formula; symmetry; method; r2SCAN-BTE orientationally averaged lattice thermal conductivity at 300 K in the isotopically pure limit [W/(m·K)]
C14H10Cl2O2; P-1; ML-r2SCAN; 1.73
Cu2Ga2Se3S; C2; ML-r2SCAN+rVV10; 7.7